Values estimated by a neural network for known or invented materials:

Formula	Symmetry	Theory	ΔH_f [eV per atom]
LaPdZnIn	R3m	ML-r²SCAN	-0.64
LaSc₅Ru₄	P4/mmm, No. 123	ML-r²SCAN	-0.50
YBiAsS₂	P1̄, No. 2	ML-r²SCAN	-1.18
SrZnAgRu	P4/m	ML-r²SCAN	-0.04
Bi₂ZnO₄	C2/m, No. 12	ML-r²SCAN	-1.31
W₄Ni₂Rh₃Ir₇	Pmmn, No. 59	ML-r²SCAN	-0.29
AgBaF₆	P1̄, No. 2	ML-r²SCAN	-2.23
CdTiSiO5	P21/c	ML-HSE06	-2.59
Bi8Sb7AsS16O16	C2/m	ML-r²SCAN	-0.89
Au₂PdGa	P4/mmm, No. 123	ML-PBEsol	-0.23
GaZrF7	Pca21	ML-r2SCAN+rVV10	-3.53
CaAg5Zn2	Pmmm	ML-r²SCAN	-0.11